Rough figures, taken from calculations and perturbed at random.

Note on a vacancy on the Ti sublattice in rutile (TiO2) (remark: sensitive to the host's soft mode): metastable transition level below conduction band (-2/-3) with approximate HSE06 is 2.26 eV.
Estimated metastable transition level below conduction band (0/-1) for a vacancy of O next to interstitial H in alpha-quartz SiO2 (P3221) (approximate HSE06): 2.42 eV.
The approximate HSE06 data give the metastable transition level below conduction band (+2/+1) for a pair made of an Al-on-Hf substitution and a N-on-O substitution in m-HfO2 as about 3.71 eV.
For the metastable transition level below conduction band (+2/+1) for S on O's site next to a vacancy of Zn in wurtzite ZnO (P63mc) (remark: S_O–v_Zn can rearrange into a lower defect), the approximate HSE06 value is 2.50 eV.
The approximate HSE06 value of the metastable transition level below conduction band (+1/0) for F on O's site next to Ga on Mg's site in MgO (Fm-3m) is about 1.72 eV.
We consider a pair made of a Mg-on-Ti substitution and a Mg-on-Ti substitution in rutile (TiO2) (remark: sensitive to the host's soft mode; the host may rearrange around Mg_Ti–Mg_Ti(0)), for which the approximate HSE06 metastable transition level below conduction band (0/-1) is 2.3 eV.
Using approximate HSE06, we find that the metastable transition level below conduction band (-4/-5) for Ta on Hf's site next to interstitial H in HfO2 (Pca21) (remark: some electrons of Ta_Hf–H_i(-5) may be the host's own) is about 0.30 eV.
We report the approximate HSE06 metastable transition level below conduction band (+6/+5) for a pair made of a N-on-O substitution and a Sb-on-Sn substitution in rutile SnO2 (remark: N_O–Sb_Sn(+6) may not be converged; the host may rearrange around N_O–Sb_Sn(+6)) as about 2.2 eV.
[approximate HSE06] The metastable transition level below conduction band (0/-1) for a pair made of a Be-on-B substitution and a Si-on-B substitution in hexagonal BN is 0.86 eV.
Within approximate HSE06, the metastable transition level below conduction band (0/-1) for a pair made of a La-on-Hf substitution and an Y-on-Hf substitution in m-HfO2 (remark: the host may rearrange around La_Hf–Y_Hf(0)) comes to about 4.97 eV.
For the metastable transition level below conduction band (+1/0) for a pair made of an Al-on-Ge substitution and an Al-on-Ge substitution in alpha-quartz GeO2 (P3121) (remark: the host may rearrange around Al_Ge–Al_Ge(+1); a lower state of Al_Ge–Al_Ge(+1) may be missing; the host may rearrange around Al_Ge–Al_Ge(0)), the approximate HSE06 value is about 4.06 eV.
Entry for a pair made of a Mg-on-Zr substitution and a vacancy on the O sublattice in monoclinic ZrO2: approximate HSE06 metastable transition level below conduction band (+1/0) = 4.33 eV.
Result for a pair made of a Mg-on-Hf substitution and a H interstitial defect in ferroelectric orthorhombic HfO2, approximate HSE06 level, metastable transition level below conduction band (-2/-3): about 2.80 eV.
Result for Ca on La's site next to Mg on Al's site in rhombohedral LaAlO3 (R-3c), approximate HSE06 level, metastable transition level below conduction band (0/-1): 4.7 eV.
Within approximate HSE06, the metastable transition level below conduction band (+2/+1) for C on N's site next to a vacancy of N in wurtzite GaN (P63mc) comes to 2.04 eV.
